Crystal; Functional; Ionization energy [eV]
monoclinic PdSe2 (100); ML-r²SCAN+rVV10; 5.45